Estimates for ideal, clean interfaces

Formula & Theory & Remark & W$_{sep}$ [J/m2] \\
\hline
YIr$_{2}$(110) covered by CrB(010) & ML-r2SCAN+rVV10 & - & 4.45 \\
VB(010) covered by body-centered cubic W(110) & ML-r2SCAN+rVV10 & - & 6.5 \\
Pt$_{3}$Sn(111)/CaTiO$_{3}$(001) interface & ML-r2SCAN+rVV10 & this method failed a lab check: a work of adhesion's change between two substrates & 0.95 \\
Bi$_{2}$GeO$_{5}$(100) covered by Zr$_{3}$GeO$_{8}$(001) & ML-r2SCAN+rVV10 & - & 1.5 \\
Na$_{3}$P(0001) covered by InP(111)A & ML-r2SCAN+rVV10 & - & 0.96 \\
Pt$_{3}$Sn(111)/WSi$_{2}$(101) interface & ML-r2SCAN+rVV10 & this method has passed no lab check, and failed one on pairs that react & 3.3 \\
Na(110) covered by Co$_{2}$FeAl(111) & ML-r2SCAN+rVV10 & - & 1.59 \\
ThTe(111) covered by Ti$_{3}$Se$_{4}$(10-10) & ML-r2SCAN+rVV10 & - & 1.99 \\
Ca$_{4}$Sb$_{2}$O(001) covered by PdS(001) & ML-r2SCAN+rVV10 & - & 1.65 \\
Co$_{2}$MnSi(111) covered by Ta$_{5}$B$_{6}$(010) & ML-r2SCAN+rVV10 & - & 5.46 \\
In$_{4}$Se$_{3}$(010) covered by Ge(100) & ML-r2SCAN+rVV10 & - & 0.81 \\
NdPdBi(100) covered by CsH(100) & ML-r2SCAN+rVV10 & - & 0.66 \\